crystal & space group & case & method & remark & result \\
\hline
LaN₅W₂ & No. 7 & - & ML-r2SCAN meta-GGA & - & predicted E_g 0.85 eV \\
MoIr₃/4H-SiC (0001̄) interface & - & - & ML-r2SCAN meta-GGA & - & interfacial energy γ 0.84 J/m² \\
C₂N₂PoSe₄Te & No. 12 & - & ML-r²SCAN+rVV10 & - & m_e* 0.37 m_0 \\
Y8RuPd2 & C2/m & - & ML-r2SCAN meta-GGA & - & bulk modulus K 59 GPa \\
CoO₆Ta₂ & No. 15 & O diffusion via vacancies, ion charge: -2, path: the easiest & ML-r²SCAN on a learned potential's paths & - & migration energy 0.95 eV \\
Cu₉LaSi₂ & No. 141 & (210) face & ML-RPBE & - & RPBE-calculated oxygen adsorption energy ΔE_O* -0.86 eV \\
Zr8Al4Ni7Ag & P4/mbm & - & ML-r2SCAN meta-GGA & - & bulk modulus K 139 GPa \\
ML WSi₂N₄ on a TaN (100) electrode & - & - & ML-r²SCAN+rVV10 with HSE06 band edges & this method failed a lab check & n-type SBH 0.09 eV \\
BrI₂OTa & No. 138 & - & ML-HSE06 hybrid DFT & - & ε_s 11.7 \\
palladium-zirconium glass (58 at.% Pd and 42 at.% Zr) & - & - & ML-r2SCAN meta-GGA & a learned potential made the glass & mass per unit volume 8.67 g/cm3 \\
junction between AlₓGa₁₋ₓP (x = 0.8125) and GaAs₁₋ₓPₓ (x = 0.25), (001) orientation, at the in-plane lattice constant of GaP & - & - & ML-HSE06 + SOC & this method failed a lab check & VBO (Al₀.₈₁₂₅Ga₀.₁₈₇₅P relative to GaAs₀.₇₅P₀.₂₅) -1.06 eV \\
junction between β-(AlₓGa₁₋ₓ)₂O₃ (x = 0.375) and β-Al₀.₅In₀.₂₅Ga₁.₂₅O₃, (2̄01) orientation, at the in-plane lattice constant of β-Ga₂O₃ & - & - & an ML model of a dielectric-dependent hybrid + SOC & this method failed a lab check & CBO (β-Al₀.₅In₀.₂₅Ga₁.₂₅O₃ relative to β-Al₀.₇₅Ga₁.₂₅O₃) -0.30 eV \\
Si-Al-B-Hf-O glass (cation ratio Si:Al:B:Hf = 46:31:19:4) & - & - & ML-r2SCAN meta-GGA & a learned potential made the glass & dielectric constant κ (static) 5.04 \\
Sn-Al-Zn-Ga-O glass (cation ratio Sn:Al:Zn:Ga = 58:22:15:5) & - & - & ML-r²SCAN+rVV10 & a learned potential made the glass & Young's modulus of elasticity 133 GPa \\
BrIZn & No. 46 & - & ML-r²SCAN+rVV10 & - & m_h* 1.48 m_0 \\
Ge15H14O6 & P21 & - & ML-HSE06 hybrid DFT & - & predicted E_g 2.50 eV \\
CaMo₂Pd & No. 225 & - & ML-r2SCAN meta-GGA & - & ΔE_f 0.20 eV atom⁻¹ \\
ML MoSi₂N₄ on a TiC (100) electrode & - & - & ML-r²SCAN+rVV10 with HSE06 band edges & this method failed a lab check & n-type SBH 0.77 eV \\
Pd₂Si/AlGaN₂ (0001̄) interface & - & - & ML-r²SCAN with HSE06 band edges & this method failed a lab check & n-type SBH 2.76 eV \\
ZrZn on AlGaSb2(110) & - & - & ML-r²SCAN with HSE06 band edges & this method failed a lab check & n-type SBH 0.34 eV \\
AlNaS₂ & No. 122 & antisite Al on the S sublattice & ML-HSE06 hybrid DFT & further charges may be stable & (0/-) defect level above the top of the valence band 3.29 eV \\
Al₂Mo & No. 180 & Al_Mo + Mo_Al antisite pair, charge: 0 & ML-r2SCAN meta-GGA & - & antisite pair formation energy (nearby sites) 1.99 eV \\
AsSb₃Sc₃Ti & No. 65 & - & ML-r2SCAN meta-GGA & - & modulus of rigidity 46.9 GPa \\
YbPd6Ga4 & R-3m & Pd and Ga on each other's sites, charge: 0 & ML-r2SCAN meta-GGA & - & antisite pair formation energy (nearby sites) 1.01 eV \\
Bi₂Te₃ & No. 122 & - & ML-HSE06 hybrid DFT & - & predicted E_g 0.80 eV \\
Tl2NiSnS4 & I-42m & neutral S vacancy, S-rich & ML-r2SCAN meta-GGA & - & E_f 1.45 eV \\
Fm-3m Mg2Si(111) on R-3m RbErO2(0001) & - & - & ML-r²SCAN+rVV10 with HSE06 band edges & 4f levels left out & VBO (Mg₂Si relative to RbErO₂) 0.01 eV \\
Bi24SnTiO40 & P23 & - & ML-HSEsol & - & ΔE_f -1.30 eV atom⁻¹ \\
ML GaTe on a TiN (100) electrode & - & - & ML-r²SCAN+rVV10 with HSE06 band edges & this method failed a lab check & n-type SBH 0.18 eV \\
Hf₃NSb & No. 63 & - & ML-r2SCAN meta-GGA & - & ω_p 3.03 eV \\
Ca9Ag3C2O & R-3 & - & ML-TASK & - & predicted E_g 0.00 eV \\
ZrS (001) deposited on CaF₂ (110) & - & - & ML-r²SCAN+rVV10 & this method failed a lab check & W_sep 0.45 J/m² \\